Surrogate-model predictions

Pm-3m KMgF3(110)/P-4m2 Ga2AsP(112) [zincblende (110)] interface by surrogate r²SCAN+rVV10 -> work of separation 0.82 J/m²
P63mc InN(11-20) on P63/mmc MoTe2(0001) by surrogate r²SCAN+rVV10 -> work of separation 0.45 J/m²
P63/mmc Co(0001)/Cmcm InI(001) interface by surrogate r²SCAN+rVV10 (remark: this method failed a lab check: work of separation) -> work of separation 1.11 J/m²
Ccce AuSn4(110)/Fm-3m ZrN(100) interface by surrogate r²SCAN+rVV10 -> work of separation 1.33 J/m²
Pm-3m ErMg(100)/Fm-3m CaF2(110) interface by surrogate r²SCAN+rVV10 (remark: this method failed a lab check: work of separation) -> work of separation 1.16 J/m²
P-6m2 MoC(10-10)/P63/mmc Zr(0001) interface by surrogate r²SCAN+rVV10 -> work of separation 5.68 J/m²
I4/mcm Zr2Ni(211)/I4/mmm Pt2Si(101) interface by surrogate r²SCAN+rVV10 -> work of separation 4 J/m²
I41md NbP(101)/R-3m RbDyO2(0001) interface by surrogate r²SCAN+rVV10 (remark: this method failed a lab check: work of separation) -> work of separation 0.6 J/m²
Fd-3m YPt2(110)/Cmcm TiSi2(021) interface by surrogate r²SCAN+rVV10 -> work of separation 3.61 J/m²
Pm-3m CoGa(110)/P63/mmc VP(10-10) interface by surrogate r²SCAN+rVV10 -> work of separation 2.84 J/m²
Pm-3n Nb3Te(111)/P4/mmm NbIr(101) interface by surrogate r²SCAN+rVV10 -> work of separation 3.93 J/m²
R-3m KNdTe2(10-14) on I-42d MgGeP2(110) by surrogate r²SCAN+rVV10 -> work of separation 0.52 J/m²
Fm-3m Ca(110)/C2/c Pd5B2(100) interface by surrogate r²SCAN+rVV10 -> work of separation 2.64 J/m²
R-3m RbTmO2(10-14) on Fd-3m Lu2Sn2O7(110) by surrogate r²SCAN+rVV10 -> work of separation 1.2 J/m²
I4/mmm TiAl3(101)/P21/c TaON(100) interface by surrogate r²SCAN+rVV10 (remark: this method failed a lab check: work of separation) -> work of separation 2.52 J/m²
P6/mmm YCu5(10-10)/Fm-3m Rh(110) interface by surrogate r²SCAN+rVV10 -> work of separation 4.25 J/m²
Cc Cu2GeSe3(010)/P-4m2 InGaP2(112) [zincblende (110)] interface by surrogate r²SCAN+rVV10 -> work of separation 1.52 J/m²
aluminium diboride-structured MgB2(10−11)–Ru(0001) interface by surrogate r²SCAN+rVV10 (remark: this method has passed no lab check, and failed one on pairs that react) -> work of separation 4.01 J/m²
Fm-3m Ag(100) on I-42d AgInTe2(001) by surrogate r²SCAN+rVV10 (remark: this method failed a lab check: work of separation) -> work of separation 1.36 J/m²
Re(0001) on LiYF4(112) (scheelite structure) by surrogate r²SCAN+rVV10 (remark: this method failed a lab check: a work of adhesion's change between two substrates) -> work of separation 0.6 J/m²
P63/mmc SrAgP(10-14)/Pm-3m RbCaF3(100) interface by surrogate r²SCAN+rVV10 -> work of separation 0.88 J/m²
I41/amd Sn(100)/P-3m1 Ba5Nb4O15(0001) interface by surrogate r²SCAN+rVV10 (remark: this method failed a lab check: work of separation) -> work of separation 0.41 J/m²
C2/m TaTe2(20-1) on R-3m TlBiS2(10-14) by surrogate r²SCAN+rVV10 (remark: this method failed a lab check: work of separation) -> work of separation 0.39 J/m²
Fm-3m LaS(100) on R32 Ni3Se2(01-12) by surrogate r²SCAN+rVV10 -> work of separation 1.27 J/m²